# Learned estimates of DFT results for known or invented materials (not simulated directly)

formula	symmetry	method	remark	band gap pressure coefficient [meV/GPa]
CrO3	P21/c	ML-r²SCAN	-	-38
Na4CrSO8	Fddd	ML-r²SCAN	-	10
LaLuHfZrB2O10	#15	ML-r²SCAN	-	12
MgGa2TeS3	#1	ML-r²SCAN	-	61
Sr2SnO4	Cmce	ML-r²SCAN	-	72
Be4Nb2O9	#165	ML-r2SCAN+U	-	6
Cu3As4O6F6	#8	ML-r²SCAN	-	-6
AlCr3HfO8	R3m	ML-r²SCAN	-	6
ScV4BrCl8F6	#225	ML-r2SCAN+U	-	-4
Cs2HfW3O12	#212	ML-r²SCAN	-	31
Ni2GaNbO6	#166	ML-r²SCAN	-	-2
ReO2F3 (rhenium dioxide trifluoride)	#14	ML-r2SCAN+rVV10	-	-34
SrAl(BO3)F2	#4	ML-r²SCAN	-	109
Rb3OBr	#62	ML-r2SCAN+rVV10	-	108
Ge3O3N2	#55	ML-r²SCAN	-	61
Mg5VN5	#57	ML-r²SCAN	-	10
BaSrZr2O6	I-4m2	ML-r²SCAN	-	17
La2Y2AsP3O16	I-4	ML-r²SCAN	-	34
Er(SeO3)F	Pnma	ML-r²SCAN	4f levels left out	-38
CrSi2O7	#205	ML-r2SCAN+U	-	37
Li9O4	#162	ML-r²SCAN	-	24
Sn15B9Br6O35F5	#7	ML-r²SCAN	-	-78
SrCe2HgO6	#63	ML-r²SCAN	-	6
LiMg3ZrRhS8	#182	ML-r²SCAN	-	-8
AgTaF6 (silver hexafluorotantalate)	#87	ML-r²SCAN	-	-84
CuScS2	#160	ML-r2SCAN+rVV10	-	-25
Sr2TiMoO6	#71	ML-r2SCAN+U	-	-10
Zn2Ga3Si2BN8	#20	ML-r²SCAN	-	33
Na8PbO6	#148	ML-r²SCAN	-	59
C6H8AgBrN2	P-1	ML-r2SCAN+rVV10	-	-95
In5Br9	#167	ML-r2SCAN+rVV10	-	-149
BaCa6O(VO4)4	R-3m	ML-r²SCAN	-	7